Surrogate-model predictions

We ran estimated r²SCAN+rVV10 on Ga (010) bonded to HfO2 (101) (tetragonal zirconia type) (remark: this method failed a lab check: a work of adhesion's change between two substrates) and found that its work of interfacial separation per unit area is 0.75 J/m2.
When SrSn (001) on MoP (10-10) is calculated with estimated r²SCAN+rVV10, the interface separation energy is 1.56 J/m2.
When Ni3N (11-21) on AlB2-type YSi2 (11-20) is calculated with estimated r²SCAN+rVV10, the interface separation energy is 3.27 J/m2.
We ran estimated r²SCAN+rVV10 on NiSb (0001) on SrTl (111) and found that its interface separation energy is 2.16 J/m2.
When Pnma IrGe(101) on P21/c XeF3(10-1) is calculated with estimated r²SCAN+rVV10 (remark: this method failed a lab check: work of separation), the interface separation energy is 2.8 J/m2.
When TaNi2 (001) on Na (110) is calculated with estimated r²SCAN+rVV10, the interface separation energy is 1.73 J/m2.
We ran estimated r²SCAN+rVV10 on TiW (100) [bcc (100)] on RuO2 (101) and found that its interface separation energy is 5.12 J/m2.
We ran estimated r²SCAN+rVV10 on SrO (100) on La3TaO7 (001) and found that its interface separation energy is 1.67 J/m2.
We ran estimated r²SCAN+rVV10 on rhombohedral Al2O3 (0001) on wurtzite CuI (10-10) and found that its interface separation energy is 0.61 J/m2.
When VB2 (10-12) on InF3 (01-12) is calculated with estimated r²SCAN+rVV10 (remark: this method failed a lab check: work of separation), the interface separation energy is 1.97 J/m2.
We ran estimated r²SCAN+rVV10 on PdSb2 (100) on Sr2Nb5O9 (001) and found that its interface separation energy is 1.12 J/m2.
We ran estimated r²SCAN+rVV10 on HoTl (100) on hexagonal Co (0001) and found that its interface separation energy is 3.37 J/m2.
We ran estimated r²SCAN+rVV10 on Cu6Sn5 (001) on Th (100) and found that its interface separation energy is 2.61 J/m2.
When Ta2Si (211) on Ag (111) is calculated with estimated r²SCAN+rVV10, the interface separation energy is 2.67 J/m2.
When Sb (0001) bonded to antifluorite-type Na2O (110) is calculated with estimated r²SCAN+rVV10 (remark: this method failed a lab check: a work of adhesion's change between two substrates), the work of interfacial separation per unit area is 0.47 J/m2.
We ran estimated r²SCAN+rVV10 on P4/mmm NbIr(100) on P-3m1 BaMg2Sb2(10-11) (remark: this method failed a lab check: work of separation) and found that its interface separation energy is 2.25 J/m2.